# Surrogate-model predictions for materials that may not exist (not calculations)

gold(110)/tungsten ditelluride (001) junction / ML-r2SCAN+rVV10 (remark: this method failed a lab check) / work of separation: 0.88 J m⁻²
boron arsenide (110)/Ti3AlN(100) junction / ML-r2SCAN+rVV10 (remark: this method failed a lab check) / work of separation: 2.46 J m⁻²
nickel arsenide (10-10)/thallium chloride (110) junction / ML-r2SCAN+rVV10 (remark: this method failed a lab check) / work of separation: 0.44 J m⁻²
tungsten disulfide (0001)/Ba3P4(100) junction / ML-r2SCAN+rVV10 (remark: this method failed a lab check) / work of separation: 0.42 J m⁻²
Fm-3m AgCl(111) on I4/mcm Ba3TiS5(001) / ML-r2SCAN+rVV10 (remark: this method failed a lab check) / work of separation: 1.13 J m⁻²
CoSn(0001)/calcium fluoride (111) junction, coincidence cell 3 / ML-r2SCAN+rVV10 (remark: this method failed a lab check) / work of separation: 0.43 J m⁻²
tetragonal germanium dioxide (100)/Ba3W2O9(01-12) junction / ML-r2SCAN+rVV10 (remark: this method failed a lab check) / work of separation: 0.72 J m⁻²
scandium monoselenide (100)/tin dioxide (100) junction / ML-r2SCAN+rVV10 (remark: this method failed a lab check) / work of separation: 2.45 J m⁻²
I4/mmm SrGa4(101) on I4/mmm Sr2ZnN2(001) / ML-r2SCAN+rVV10 (remark: this method failed a lab check) / work of separation: 1.32 J m⁻²
A15 tungsten(100)/Ta4N5(001) junction / ML-r2SCAN+rVV10 (remark: this method failed a lab check) / work of separation: 3.76 J m⁻²
P63/mmc Ti2AlN(0001) on P-62m CaP(10-10), fit 2 / ML-r2SCAN+rVV10 (remark: this method failed a lab check) / work of separation: 2.86 J m⁻²
niobium disilicide (10-10)/t-HfO2(100) junction, coincidence cell 2 / ML-r2SCAN+rVV10 (remark: this method failed a lab check) / work of separation: 1.96 J m⁻²